Machine-learning estimates, not calculations

| compound | method | remark | interface separation energy [J/m²] |
|---|---|---|---|
| P-6m2 NbN(10-11) on top of R-3m RbHoS<sub>2</sub>(0001) | ML-predicted r2SCAN+rVV10 | this method failed a lab check: work of separation | 0.3 |
| F-43m CdS(100) on top of P4/nmm SrTiN<sub>2</sub>(001) | ML-predicted r2SCAN+rVV10 | - | 0.9 |
| I4/mmm MoSi<sub>2</sub>(110) on top of Pm-3m TbMg(110) | ML-predicted r2SCAN+rVV10 | - | 2.8 |
| I4/mcm Nb<sub>5</sub>Ge<sub>3</sub>(101) on top of I4/mcm Nb<sub>5</sub>Si<sub>3</sub>(101) | ML-predicted r2SCAN+rVV10 | - | 5.4 |
| Pnnm NiSb<sub>2</sub>(010) on top of Pmc2<sub>1</sub> AlGaN<sub>2</sub>(010) [wurtzite (10-10)] | ML-predicted r2SCAN+rVV10 | this method failed a lab check: work of separation | 1.3 |
| R-3m HgIn(01-12) on R-3m Ba2PCl(10-14) | ML-predicted r2SCAN+rVV10 | this method failed a lab check: work of separation | 0.9 |
| P-6m2 WC(10-11) on top of Pm-3m HoMg(100) | ML-predicted r2SCAN+rVV10 | - | 3.4 |
| Fm-3m Pb(111) on top of Fm-3m ThN(100) | ML-predicted r2SCAN+rVV10 | - | 1.3 |
| I4<sub>1</sub>/amd MoB(001) on top of P4<sub>1</sub>2<sub>1</sub>2 SiO<sub>2</sub>(001) | ML-predicted r2SCAN+rVV10 | this method failed a lab check: work of separation | 1.9 |
| Pnma Ir2Si(001) on P6/mmm YSi2(10-10) | ML-predicted r2SCAN+rVV10 | - | 4 |
| P6/mmm YSi2(10-10) on Pm-3m RbGeI3(110) | ML-predicted r2SCAN+rVV10 | this method failed a lab check: work of separation | 0.3 |
| Fd-3m LiGa(111) on P63/mmc Ti2AlN(0001) | ML-predicted r2SCAN+rVV10 | - | 2.5 |